Values estimated by a neural network for real and hypothetical materials (not first-principles results):

[ML-HSE06 with spin–orbit coupling] interface of zinc selenide with MgS1−xSex (x = 0.1875) on a (001) ZnS0.5Se0.5 substrate (remark: this method failed a lab check): electron barrier from the first layer into the second = 0.42 eV
[ML-HSE06 with spin–orbit coupling] interface of AlxGa1−xSb (x = 0.4375) with Cd0.5Mg0.5Se0.625Te0.375 on a (001) InAs substrate (remark: this method failed a lab check): electron barrier from the first layer into the second = -0.51 eV
[ML-HSE06 with spin–orbit coupling] AlAs/In0.375Ga0.625P on GaAs(001) (remark: this method failed a lab check): electron barrier from the first layer into the second = 0.11 eV
[ML-HSE06 with spin–orbit coupling] interface of MgxZn1−xO (x = 0.125) with aluminum nitride on a (10−10) Mg0.125Zn0.875O substrate (remark: this method failed a lab check): electron barrier from the first layer into the second = 1.35 eV
[ML-HSE06 with spin–orbit coupling] interface of gallium phosphide with aluminum arsenide on a (001) GaAs substrate (remark: this method failed a lab check): electron barrier from the first layer into the second = 0.06 eV
[ML-HSE06 with spin–orbit coupling] interface of Si1−xGex (x = 0.15625) with ZnxCd1−xS (x = 0.5) on a (001) In0.75Al0.25As substrate (remark: this method failed a lab check): electron barrier from the first layer into the second = 0.39 eV
[ML-HSE06 with spin–orbit coupling] interface of HgxZn1−xS (x = 0.5) with AlxGa1−xAs (x = 0.9375) on a (001) Si0.75Ge0.25 substrate (remark: this method failed a lab check): electron barrier from the first layer into the second = 0.92 eV
[ML-HSE06 with spin–orbit coupling] interface of HgxCd1−xSe (x = 0.1875) with zinc telluride on a (001) ZnS0.0625Te0.9375 substrate (remark: this method failed a lab check): electron barrier from the first layer into the second = 1.62 eV
[ML-HSE06 with spin–orbit coupling] interface of AlxGa1−xAs (x = 0.0625) with GaAs1−xPx (x = 0.5625) on a (001) In0.125Ga0.875As substrate (remark: this method failed a lab check): electron barrier from the first layer into the second = 0.22 eV
[ML-HSE06 with spin–orbit coupling] interface of Zn0.4375Cd0.125Mg0.4375S0.125Se0.8125Te0.0625 with InxAl1−xP (x = 0.125) on a (001) In0.125Ga0.875As substrate (remark: this method failed a lab check): electron barrier from the first layer into the second = -0.20 eV
[ML-HSE06 with spin–orbit coupling] In0.4375Ga0.5625As/Al0.8125Ga0.1875As0.4375P0.5625 on ZnSe(001) (remark: this method failed a lab check): electron barrier from the first layer into the second = 0.30 eV
[ML-HSE06 with spin–orbit coupling] interface of InxGa1−xAs (x = 0.875) with In0.6875Al0.25Ga0.0625As0.9375P0.0625 on a (001) ZnTe substrate (remark: this method failed a lab check): electron barrier from the first layer into the second = 0.35 eV
[ML-HSE06 with spin–orbit coupling] interface of In0.125Ga0.875As0.25P0.75 with GaAs1−xPx (x = 0.8125) on a (001) GaAs substrate (remark: this method failed a lab check): electron barrier from the first layer into the second = -0.11 eV
[ML-HSE06 with spin–orbit coupling] interface of InxAl1−xAs (x = 0.5) with In0.5625Ga0.4375As0.5Sb0.5 on a (001) ZnTe substrate (remark: this method failed a lab check): electron barrier from the first layer into the second = -0.25 eV
[ML-HSE06 with spin–orbit coupling] interface of AlxGa1−xAs (x = 0.125) with Zn0.1875Mg0.8125S0.875Se0.125 on a (110) GaAs substrate (remark: this method failed a lab check): electron barrier from the first layer into the second = 0.25 eV
[ML-HSE06 with spin–orbit coupling] interface of InxAl1−xAs (x = 0.625) with MgS1−xSex (x = 0.75) on a (001) GaSb substrate (remark: this method failed a lab check): electron barrier from the first layer into the second = 0.81 eV